# Learned estimates of DFT results (not simulated directly)

tetragonal Rb2CaH4 (I4/mmm, #139)
functional: ML-r²SCAN+rVV10
hole mass (in the ab plane): 2.8 m_e

tetragonal Pu6CrSO20 (P4/nbm, #125)
functional: ML-r²SCAN+U+rVV10
hole mass (in the ab plane): 6 m_e

trigonal TlAgCdCl6 (P-31c, #163)
functional: ML-r²SCAN+rVV10
hole mass (in the ab plane): 3 m_e

tetragonal Li2TaPN4 (I-4, #82)
functional: ML-DFT (r2SCAN)
hole mass (in the ab plane): 1.7 m_e